* Ta<sub>2</sub>O<sub>5</sub>(100)/Ge(110) heterojunction: ML-r2SCAN+rVV10 with HSE06 band edges valence band step from Ge to Ta<sub>2</sub>O<sub>5</sub> -4.1 eV
* tetragonal BaO<sub>12</sub>Pt<sub>4</sub>Sr<sub>7</sub> in I4mm, #107: ML-r2SCAN meta-GGA bulk modulus K 113 GPa
* tetragonal BiCo<sub>3</sub>Ga<sub>4</sub>O<sub>15</sub>V in P4/m, #83: ML-r2SCAN+U conduction-band effective mass 3 m0
* tetragonal BPt<sub>4</sub> in I4<sub>1</sub>/amd, #141: ML-r2SCAN meta-GGA predicted E<sub>gap</sub> 0.0 eV
* Sb<sub>33</sub>Se<sub>27</sub>S<sub>26</sub>Ge<sub>14</sub> glass: ML-r2SCAN meta-GGA (remark: a learned potential made the glass) total dielectric constant (electronic + ionic) 19
* interface of In<sub>0.125</sub>Al<sub>0.875</sub>As<sub>0.4375</sub>P<sub>0.5625</sub> with Al<sub>0.8125</sub>Ga<sub>0.1875</sub>As<sub>0.25</sub>P<sub>0.75</sub> on GaAs(001): ML-HSE06 with spin–orbit coupling (remark: this method failed a lab check) valence band step from Al<sub>0.8125</sub>Ga<sub>0.1875</sub>As<sub>0.25</sub>P<sub>0.75</sub> to In<sub>0.125</sub>Al<sub>0.875</sub>As<sub>0.4375</sub>P<sub>0.5625</sub> 0.0 eV
* cubic SrZrO<sub>3</sub>(110)/BeS(110) heterojunction: ML-r2SCAN+rVV10 with HSE06 band edges valence band step from BeS to SrZrO<sub>3</sub> -1.6 eV
* LaLu2O4F in Pbca: ML-r2SCAN meta-GGA static relative permittivity 18
* hexagonal KO<sub>11</sub>Ru<sub>5</sub>Sr in P-6m2, #187: ML-r2SCAN, quasi-harmonic to first order average linear CTE at 300 K (r2SCAN) 7 ×10⁻⁶ K⁻¹
* Na(110)/Al<sub>2</sub>O<sub>3</sub>(01−12) (corundum structure): ML-r2SCAN+rVV10 (remark: this method failed a lab check) ideal work of separation 0.8 J m-2
* tetragonal ClGaPd in P4/nmm, #129: ML-r2SCAN meta-GGA plasma frequency 1.9 eV
* monoclinic Gd<sub>2</sub>O<sub>9</sub>W<sub>2</sub> in P2/m, #10: ML-r2SCAN meta-GGA predicted E<sub>gap</sub> 3.2 eV
* monoclinic GaLaMgNi in P2<sub>1</sub>/m, #11: ML-r2SCAN meta-GGA shear modulus G 26 GPa
* monoclinic S<sub>3</sub>SeSi<sub>2</sub> in Cm, #8, F<sub>S</sub> defect: ML-r2SCAN+rVV10 with HSE06 band edges (remark: further charges may be stable) (0/-1) thermodynamic transition level above the valence band edge 2.4 eV
* Ir(001) on Sc2O3(110) (bixbyite structure): ML-r2SCAN+rVV10 with HSE06 band edges n-type Schottky barrier 2.7 eV
* orthorhombic GeNa<sub>2</sub>Te<sub>4</sub>Tl<sub>2</sub> in Fmm2, #42, neutral V<sub>Te</sub> defect, tellurium-rich environment: ML-r2SCAN meta-GGA defect formation energy 1.0 eV